Crystal & Functional & Interfacial energy [J/m²] \\
\hline
Rh3Se8 on AlSb(001) & ML-r2SCAN & 0.1 \\
Sc3RuC4 on AlGaN2(000-1) & ML-r2SCAN & 0.1 \\